Output of a DFT surrogate for possibly hypothetical materials.

We ran ML-r²SCAN+rVV10 on orthorhombic AgNiRh [Cmcm] and found that its heat of formation is 0.12 eV per atom.